Approximate values from a learned model (not simulated directly):

| formula | space group | system | functional | remark | result |
|---|---|---|---|---|---|
| Sr3Al3Ge2 | Cmcm, orthorhombic | (010) facet | ML-r²SCAN | - | WF 2.43 eV |
| monolayer SnS on Ru(0001) | - | - | ML-r2SCAN+rVV10 | - | work per unit area to rigidly separate the interface 2.34 J/m2 |
| RaSr2Sb2 | P-3m1 | - | ML-r²SCAN | - | G 12.6 GPa |
| single-layer GaS on a Cu(100) electrode | - | - | ML-r2SCAN+rVV10 | - | work per unit area to rigidly separate the interface 0.71 J/m2 |
| cubic GaSb(110) on a cubic CsAu(110) substrate | - | - | ML-r2SCAN+rVV10 with HSE06 band edges | - | valence band offset (GaSb relative to CsAu) 0.81 eV |
| Ti2SnO6 | P-31m, trigonal | point defect Nb_{Ti} | an ML model of the study of a defect (r2SCAN, against HSE06's band edges, with one trapped carrier's self-interaction removed) | further charges may be stable | energy of formation of the defect with the Fermi energy at the gap centre, in the growth limit that favours it -0.45 eV |
| BaCa7Ta4O18 | P-3c1, trigonal | - | ML-r2SCAN+U and HSE06 | - | ion-clamped dielectric constant 3.58 |
| MgAu5Te | P4/mmm, tetragonal | - | ML-r²SCAN | - | compression modulus 99 GPa |
| BAs(001)–Co interface | - | - | ML-r²SCAN | - | interfacial energy per unit area (γ_int) 1.96 J/m2 |
| La4Sn3O12 | P1, triclinic | T = 300 K | ML-r²SCAN | - | κL (isotopically pure) 2.83 W/mK |
| amorphous Y62Hf33Ta5 oxide | - | - | ML-r2SCAN+rVV10 | a learned potential made the glass | material density 6.82 g/cm^3 |
| Rb3InTe3 | C2/c, monoclinic | (100) facet | ML-r2SCAN+rVV10 | - | surface energy per unit area 0.22 J/m2 |
| amorphous Sb19Se60Te21 | - | - | ML-r2SCAN+rVV10 | a learned potential made the glass | Young's modulus E 18.0 GPa |
| hexagonal ZnO(10-10) on an orthorhombic MgTe2O5(110) substrate | - | - | ML-r2SCAN+rVV10 with HSE06 band edges | - | valence band offset (ZnO relative to MgTe2O5) -0.93 eV |
| Sr4SiS2 | Cmcm, orthorhombic | - | ML-HSE06 | - | predicted band gap 0.15 eV |
| Hf7ZrO16 | P1, triclinic | point defect Nb_{Hf} | ML-DD-RSH-CAM | further charges may be stable | E(0/−) - E_VBM 4.78 eV |
| glassy Nb0.82Ti0.11Si0.07O2.41 | - | - | ML-r2SCAN+rVV10 | a learned potential made the glass | Young's modulus E 68 GPa |
| Ba5C3 | C2/m, monoclinic | - | ML-r2SCANh | - | E_form -0.08 eV per atom |
| RbSc(AsO4)F | Pna21 | - | ML-HSE06 | - | ion-clamped dielectric constant 2.69 |
| Rh | Fm-3m | dilute Zr solute | ML-r²SCAN | - | ΔH_sol (elemental solute reference) -2.34 eV |
| Chevrel-phase NdMo6S8 | - | (10-17) facet | ML-r²SCAN | - | WF 4.93 eV |
| CdSb2Se2S2 | R-3m | - | ML-r2SCAN+rVV10, with PBEsol+U's ε∞ | - | εs 95 |
| melt-quenched amorphous Ti0.61Zr0.39 | - | - | ML-r²SCAN | a learned potential made the glass | material density 5.47 g/cm^3 |
| Ni2O(SiO4) | I41/amd, tetragonal | (112) facet | ML-r²SCAN | - | surface energy per unit area 1.29 J/m2 |
| Ca2Al6InTe | C2/m, monoclinic | - | ML-PBEsol | - | room-temperature resistivity 27.4 μΩ cm |
| trigonal Co2AlSi2(0001)/rhombohedral LaSb5O12(10-11) stack | - | - | ML-r2SCAN+rVV10 with HSE06 band edges | this method failed a lab check | ΦBn 1.21 eV |
| Hf3IrN | Cmcm, orthorhombic | one iridium and one nitrogen atom with their lattice sites swapped, charge: 0 | ML-r²SCAN | - | swap energy ΔE_swap for two nearby atoms 2.59 eV |
| AgSb2O6 | Imma, orthorhombic | - | ML-r²SCAN | - | G 68 GPa |
| GaVI4 | P2/m, monoclinic | - | ML-r2SCAN+U+rVV10 | - | E_form -0.57 eV per atom |
| Ga2AsP(001)–HfGa2 interface | - | - | ML-r2SCAN with HSE06 band edges | this method failed a lab check | ΦBn 0.94 eV |
| Tl2Sc2ZrSe6 | C2/m | - | ML-r2SCAN+rVV10 | - | hole effective mass 0.33 m_0 |
| Ra5SrS6 | C2/m | - | ML-r2SCAN+rVV10 | - | hole effective mass 1.09 m_0 |